Wherever a method is named below, the value is a machine-learned estimate of what it would give, not a calculation or measurement. Some random noise has been added.

This section concerns C on the N sublattice as a nearest neighbour of substitutional C on the N site in bulk hexagonal BN, whose pair binding energy (neutral charge states, negative if unbound) in estimated HSE06 is 0.40 eV.
For the dopant-decorated vacancy CV in germanium with interstitial Al attached (remark: all defects neutral), the binding energy of the added interstitial at the estimated HSE06 level of theory is about 6.0 eV.
[estimated r2SCAN] The solute segregation energy (energy with the dopant at its preferred interface site less that with it in the semiconductor) for an interstitial Pt atom at the interface of TaCr2 on Ge(001) (remark: an idealized interface) is about -2.6 eV.
If you need the interstitial detachment energy (cost of moving the added interstitial far from the cluster, all species neutral) for interstitial Cu bound to a vacant site bordered by four Te in substitutional positions in silicon, estimated HSE06 gives 1.0 eV.
Question: For the first-neighbour pair formed by the Y-on-Si substitution and one Fe atom in place of a host Si atom in SiGe, ordered as zinc blende (the real alloy is random) (remark: all defects neutral), what is the binding energy in estimated HSE06? Answer: about 0.8 eV.
The estimated r2SCAN data give the bulk-to-interface segregation energy for the Al-on-Si substitution sitting between the K film and the Si(001) surface (remark: an idealized interface) as -0.9 eV.
According to estimated HSE06, the pairing energy (isolated neutral defects minus neutral pair, positive if bound) for a pair of adjacent defects in Si comprising a substitutional Pt atom and substitutional Re equals about 0.4 eV.
With estimated HSE06, the binding energy (drop in energy from two distant neutral defects to one neutral pair) for interstitial C directly beside the F-on-As substitution in InGaAs2 (P-4m2) is about 1.8 eV.
Within estimated r2SCAN, the segregation energy per atom (most stable interface position minus a position inside the semiconductor) for Pt at an interstitial site at the interface of Si(001) with an overlayer of CaGe (CrB type) (remark: an idealized interface) comes to about -1.85 eV.
